A machine-learned model estimated all of the following values to approximate the stated functional; they are not calculations or measurements. Some random noise has been added.

Using surrogate HSE06, we find that the binding energy (cost of moving the two defects far apart, all species neutral) for H on the N sublattice and the Fe_Si substitutional defect on neighbouring sites in β-Si3N4 is 3.0 eV.
The pair binding energy obtained with surrogate HSE06 for bulk 2H-MoS2 containing the Pd interstitial and the Ge_Mo substitutional defect as nearest neighbours (remark: all defects neutral) is about 1.3 eV.
Method: surrogate HSE06; property: pair binding energy; structure: F occupying one O site as a nearest neighbour of a single vanadium interstitial in LaAlO3 (R-3c) (remark: all defects neutral); value: 0.1 eV.
With exchange and correlation described by surrogate r2SCAN+rVV10, the relaxed work of separation for the Bi(0001)/fluorite-type CoSi2(110) interface with Cl at 1.57 monolayer coverage (remark: this method has passed no lab check, and failed one on pairs that react) is 0.61 J/m².
When the Li interstitial at the buried interface of amorphous Sc0.8Y0.2O1.5-covered Si(001) (remark: an idealized interface; a learned potential made the glass) is treated with surrogate r2SCAN, the best-site segregation energy is -1.3 eV.
The bulk-to-interface transfer energy (dopant energy at the best interface site minus that in the semiconductor) obtained with surrogate r2SCAN for the Cl interstitial at the Nb5Si3/Ge(111) interface (remark: an idealized interface) is -2.57 eV.
With exchange and correlation described by surrogate HSE06, the neutral-state binding energy for SiGe (F-43m) with the Fe_i defect sitting right next to the N_Ge substitutional defect is 2.2 eV.
Result for a layer of TiN(001) on a substrate of TiSi(210) (FeB structure) with 2.1e14 atoms/cm² of C sandwiched between them (remark: this method has passed no lab check, and failed one on pairs that react), surrogate r2SCAN+rVV10 level, interfacial work of separation: 1.87 J/m2.
